## GaAs<sub>0.125</sub>Sb<sub>0.875</sub>–In<sub>0.9375</sub>Al<sub>0.0625</sub>P<sub>0.625</sub>Sb<sub>0.375</sub> heterointerface, coherently strained to (001)-oriented AlAs
ML-HSE06+SOC results
remark: this method failed a lab check
electron barrier from the first layer into the second: -0.36 eV

## InAs<sub>0.5625</sub>P<sub>0.4375</sub>–Al<sub>0.5625</sub>Ga<sub>0.4375</sub>As<sub>0.0625</sub>Sb<sub>0.9375</sub> heterointerface, coherently strained to (001)-oriented GaAs
ML-HSE06+SOC results
remark: this method failed a lab check
electron barrier from the first layer into the second: 0.49 eV

## Al<sub>0.5625</sub>Ga<sub>0.4375</sub>P–Al<sub>0.4375</sub>Ga<sub>0.5625</sub>As<sub>0.75</sub>Sb<sub>0.25</sub> heterointerface, coherently strained to (001)-oriented GaAs
ML-HSE06+SOC results
remark: this method failed a lab check
electron barrier from the first layer into the second: 0.48 eV

## AlAs<sub>0.875</sub>P<sub>0.125</sub>–GaAs<sub>0.0625</sub>Sb<sub>0.9375</sub> heterointerface, coherently strained to (110)-oriented GaAs
ML-HSE06+SOC results
remark: this method failed a lab check
electron barrier from the first layer into the second: -0.02 eV